Estimated by a model fitted to DFT

Compound; Space group; System; Functional; Remark; Result
crystalline InGaZnO4, with Ga and Zn ordered in rows; -; Al on In's site next to a vacancy of O; ML-estimated HSE06; -; binding energy in the neutral charge state -0.18 eV
wurtzite AlN; -; interstitial C beside substitutional In on the Al sublattice; estimated HSE06; shallow levels aren't counted; transition level for +2/+1 relative to the VBM 1.7 eV
α-Al2O3; R-3c; nearest-neighbour configuration of a single W atom replacing Al and substitutional Sb on the Al site; ML-HSE06; -; binding energy for E_F pinned at the valence band's top -2.44 eV
h-BN; P63/mmc; Ta on B's site next to interstitial Mn; surrogate HSE06; shallow levels aren't counted; transition level above valence band (+4/+3) 0.92 eV
monoclinic HfO2; -; Ag-on-Hf substitution directly beside a single F interstitial; ML-estimated HSE06; -; binding energy associated with Ag_Hf(-1) + F_i(-1) → Ag_Hf–F_i(-2) 1.23 eV
wurtzite GaN; -; copper interstitial beside a carbon atom occupying a nitrogen site; ML-predicted HSE06; -; neutral binding energy 3.46 eV
ZB InP; -; S_P substitution next to a Cr interstitial; ML-estimated HSE06; -; binding energy of the pair in charge state +2 -0.35 eV
hafnon, HfSiO4; -; gallium replacing a silicon atom next to magnesium at a silicon site; surrogate HSE06; -; binding energy associated with Ga_Si(0) + Mg_Si(0) → Ga_Si–Mg_Si(0) 0.82 eV
SiC; -; substitutional Lu on the Si sublattice diffusing with a Si vacancy [+3], 3C; estimated r2SCAN; -; migration barrier 5.73 eV
Y3Al5O12; Ia-3d; migration of interstitial Ru, garnet, charge +2; ML-HSE06; -; migration barrier 1.49 eV
Ga2O3; C2/m; interstitial vanadium diffusion, β-phase, net charge +4; ML-DFT (r2SCAN); -; migration barrier 0.95 eV
bulk 2H-WS2; -; Y atom occupying a W site paired with Y substituting for W; ML-estimated HSE06; shallow levels aren't counted; transition level above valence band (-1/-2) 0.82 eV
ZnTe; F-43m; Ga_Zn-S_Te pair; ML-HSE06; -; association energy for Ga_Zn(-1) + S_Te(0) → Ga_Zn–S_Te(-1) 0.38 eV
titanium oxide (TiO2); I41/amd, no. 141; interstitial vanadium diffusion, anatase, q=+3; surrogate DFT-HSE06; -; migration barrier 1.3 eV
Si3N4; -; diffusing Ta interstitials in the +1 charge state, β-phase; ML-predicted r2SCAN; -; long-range migration barrier 0.99 eV
low quartz (SiO2); -; complex of one Nb atom in place of a host Si atom and C occupying one O site at nearest-neighbour separation; estimated HSE06; -; binding energy of the +1 complex 0.54 eV
diamond cubic Si; -; platinum atom occupying a silicon site paired with an extra, interstitial nickel atom; ML-predicted HSE06; shallow levels aren't counted; transition level above valence band (0/-1) 0.82 eV
zinc-blende ZnSe; -; Mg-on-Zn substitution adjacent to an interstitial Ni atom; surrogate HSE06; shallow levels aren't counted; transition level below conduction band (+2/+1) 1.99 eV
HfZrO4; Pc; 1NN complex of the Zn_Hf substitutional defect with substitutional Ta on the Hf site, an ordered alloy; ML-estimated HSE06; -; binding energy (positive if they attract) (Ta_Hf(+1) + Zn_Hf(-1) → Ta_Hf–Zn_Hf(0)) 0.38 eV
GaP; F-43m; interstitial Ta atom carrying total charge +1, zinc-blende; ML-estimated r2SCAN; -; activation energy for migration 1.57 eV
sinoite (Si2N2O); -; Sr atom occupying a Si site beside P at an O site; ML-predicted HSE06; shallow levels aren't counted; transition level above valence band (0/-1) 2.77 eV
rutile SnO2; P42/mnm; Cu_Sn-F_O complex; ML-HSE06; -; binding energy of the neutral pair 3.08 eV
zinc-blende CdTe; -; As on Cd's site next to Ti on Cd's site; ML-predicted HSE06; -; binding energy at E_F = the conduction band's bottom 0.23 eV
fluorite-type CaF2; #225; vanadium hopping between interstitial positions, +2 charge state; ML-predicted hybrid DFT (HSE06); -; migration barrier 2.31 eV
Ge; -; Cd_Ge bound to a nearest-neighbour Ge vacancy [+2], diamond-cubic; ML-HSE06; -; migration barrier 1.2 eV
bixbyite yttrium oxide; Ia-3, no. 206; vanadium diffusing interstitially, 3+ charge state; ML-estimated r²SCAN; -; migration barrier 1.83 eV
zinc-blende ZnS; F-43m; first-neighbour pair formed by an extra Na atom between lattice sites and substitutional N on the S site; ML-estimated HSE06; -; binding energy with pair and constituents neutral 3.81 eV
2H-MoS2; -; single Ba atom replacing Mo in the first coordination shell of interstitial Cr; ML-estimated HSE06; shallow levels aren't counted; ε(+1/0) − E_V 0.13 eV
rhombohedral perovskite LaAlO3; -; Mn on the Al site next to Na at an Al site; surrogate HSE06; -; neutral binding energy 1.66 eV
Al; Fm-3m; oxygen migration by the vacancy mechanism, fcc, on Al's site, paired with a vacancy of Al; ML-r2SCAN; -; kinetic barrier to long-range diffusion 0.8 eV
Cu2O; Pn-3m; Ag on Cu's site next to Na on Cu's site; estimated HSE06; shallow levels aren't counted; transition level above valence band (+1/0) 0.22 eV
diamond; -; interstitial Li beside Ge in place of one C atom; ML-predicted HSE06; -; binding energy (positive if they attract) (Ge_C(0) + Li_i(0) → Ge_C–Li_i(0)) 0.67 eV